Within ML-r2SCAN with HSE06 band edges, Cl on O's site in Cs5BiMo4O16 [C2/c] (remark: further charges may be stable) is found to have a charge-state transition level (+/0) referenced to the VBM of 3.2 eV.
titanyl sulfate(10-2) surface [C2/c] was studied in ML-RPBE, where its hydrogen adsorption energy calculated with the RPBE functional equals 0.0 eV.
BeSiAs2 [I-42d] was studied in ML-r2SCANh, where its ε∞ equals 9.
Within ML-r2SCAN+D3, amorphous AsSeS (atomic ratio As:Se:S = 24:6:70) (remark: a learned potential made the glass) is found to have a predicted energy gap excluding band tails of 2.1 eV.
amorphous Ge41Te59 was studied in ML-r2SCAN+rVV10 (remark: a learned potential made the glass), where its Young's modulus of elasticity equals 26 GPa.
Within ML-r2SCAN with HSE06 band edges, an Y5Ge3/SiGe(001) Schottky contact (remark: this method failed a lab check) is found to have an n-SBH of 0.3 eV.
Within ML-r2SCAN, the Mo(Al) alloy at 700 K is found to have a free energy of grain boundary segregation of -0.2 eV.
amorphous B57Co24Si19 oxide was studied in ML-r2SCAN+rVV10 (remark: a learned potential made the glass), where its gravimetric density equals 2.5 g/cm3.